A fitted model's guesses for known or invented materials (not simulated directly).

When the (10-10) surface of HfTi4Ir (space group P63mc) is calculated with an ML model of the study of adsorption in HSE06 (starting from r2SCAN's structures), the energy of adsorption of COOH from the Heyd–Scuseria–Ernzerhof (HSE06) functional is -3.2 eV.
When K3Au5Sn (101) (space group Imma) is calculated with an ML model of the study of adsorption in HSE06+D4 (starting from r2SCAN's structures), the energy change on hydrogen adsorption using the HSE06 hybrid functional with Grimme's D4 dispersion is -0.6 eV.